Output of a DFT surrogate for possibly hypothetical materials (not calculations).

SnO₂(110) deposited on Mg₂SiO₄(100) by ML-r2SCAN+rVV10 with HSE06 band edges => valence-band offset (SnO₂ minus Mg₂SiO₄) -0.5 eV